formula & space group & method & estimated VBM–CBM gap [eV] \\
\hline
La6Sn17Pt10Pb3 & Imm2, orthorhombic & ML-r2SCAN & 0.00 \\
Hf2Ir3Pt3 & Pmmm, orthorhombic & ML-r2SCAN & 0.00 \\
K23Bi9O24 & Cm, monoclinic & ML-r2SCAN+rVV10 & 1.49 \\
Sc3AlNi17P7 & P-3m1, trigonal & ML-r2SCAN & 0.00 \\
Cs3Tl3PbBr8 & R-3m, rhombohedral & ML-r2SCAN+rVV10 & 3.53 \\
YPd2Ge & Pnma & ML-r2SCAN & 0.00 \\
ZnSbBiO5 & C2/c, monoclinic & ML-r2SCAN & 2.69 \\
La2NiRh3 & R-3m, rhombohedral & ML-r2SCAN & 0.00 \\